Approximate values: calculated results with some random noise added.

For a carbon–copper defect pair (C_Si–Cu_i) in low quartz (silica) (remark: C_Si–Cu_i can rearrange into a lower defect), we find the approximate PBE0 binding energy Eb ((C_Si-Cu_i)^+2 formed from C_Si^0 + Cu_i^+2, positive means attraction) to be 0.7 eV.
For a gallium–magnesium defect pair (GaZr–MgZr) in monoclinic zirconia (remark: the host may rearrange around Ga_Zr–Mg_Zr(-1)), the approximate HSE binding energy Eb ((Ga_Zr-Mg_Zr)^-1 formed from Ga_Zr^-1 + Mg_Zr^0, positive means attraction) is 1.17 eV.
Here the binding energy Eb ((P_Si-V_Hf)^-5 formed from P_Si^-1 + V_Hf^-4, positive means attraction) for a phosphorus–vacancy defect pair (PSi–VHf) in zircon-type hafnium silicate (remark: P_Si–v_Hf(-5) may not be converged; P_Si–v_Hf can rearrange into a lower defect; v_Hf(-4) may not be converged) is given by approximate PBE0 as 0.39 eV.
At the approximate PBE0 level, the binding energy Eb ((Mg_Hf-Mg_Hf)^0 formed from Mg_Hf^0 + Mg_Hf^0, positive means attraction) for Mg on Hf's site next to Mg on Hf's site in HfO2 (Pca21) (remark: the host may rearrange around Mg_Hf–Mg_Hf(0); the host may rearrange around Mg_Hf(0)) is 1.4 eV.
According to approximate PBE0, the binding energy Eb ((Ga_Zr-Nb_Zr)^+2 formed from Ga_Zr^+1 + Nb_Zr^+1, positive means attraction) for a gallium–niobium defect pair (GaZr–NbZr) in monoclinic zirconia (remark: the host may rearrange around Ga_Zr–Nb_Zr(+2); the host may rearrange around Ga_Zr(+1)) equals -0.33 eV.
For the binding energy Eb ((F_O-V_La)^-3 formed from F_O^0 + V_La^-3, positive means attraction) for a fluorine–vacancy defect pair (FO–VLa) in hexagonal lanthanum oxide (P-3m1, no. 164) (remark: F_O–v_La can rearrange into a lower defect; a level of F_O(0) may be missing), the approximate HSE value is 0.65 eV.
For a system consisting of a beryllium–sulfur defect pair (BeAl–SN) in wurtzite aluminum nitride (P6_3mc, no. 186), the approximate r²SCAN binding energy Eb ((Be_Al-S_N)^0 formed from Be_Al^-1 + S_N^+1, positive means attraction) is 1.5 eV.
The approximate HSE binding energy Eb (Fermi level at the host's own trapped hole's level, positive means attraction) for a calcium–lithium defect pair (Ca_Ga–Li_i) in monoclinic gallium oxide is about -0.1 eV.
In approximate PBE0, the binding energy Eb ((La_Zr-N_O)^+6 formed from La_Zr^+1 + N_O^+5, positive means attraction) associated with a lanthanum–nitrogen defect pair (LaZr–NO) in ordered Hf0.5Zr0.5O2 (Pc, no. 7, ordered mixed crystal) (remark: the host may rearrange around La_Zr–N_O(+6); La_Zr–N_O(+6) may not be converged; the host may rearrange around La_Zr(+1); the host may rearrange around N_O(+5); N_O(+5) may not be converged) is about 1.70 eV.
We report the approximate HSE binding energy Eb (Fermi level at the host's own trapped hole's level, positive means attraction) for a hafnium–vacancy defect pair (HfGe–VGe) in quartz-type germanium dioxide (remark: the host may rearrange around Hf_Ge–v_Ge(+2); a lower state of Hf_Ge–v_Ge(+2) may be missing; v_Ge can rearrange into a lower defect) as 2.59 eV.
We report the approximate HSE binding energy Eb (Fermi level in the middle of the gap, positive means attraction) for a zirconium–potassium defect pair (Zr_Si–K_i) in alpha-quartz silica as 0.4 eV.
System: a zinc–vacancy defect pair (ZnCu–VO) in cuprite (cuprous oxide); functional: approximate r²SCAN; binding energy Eb ((Zn_Cu-V_O)^-1 formed from Zn_Cu^-1 + V_O^0, positive means attraction): about -0.38 eV.
